Machine-learning estimates for possibly hypothetical materials (not calculations):

| Formula | Space group | Theory | Resistivity scaling figure of merit ρλ for the best axis [×10⁻¹⁶ Ω m²] |
|---|---|---|---|
| CoNi3Se2S2 | Cmm2, #35 | ML-r²SCAN | 16 |